Values estimated by a neural network for possibly hypothetical materials

Gd3(BSe3)S3 in P-1 | ML-r²SCAN | estimated volume deformation potential of the minimum direct band gap 2.17 eV
Sn2CuV2Mg2O12 in No. 14 | ML-r2SCAN+rVV10 | Young's modulus 139 GPa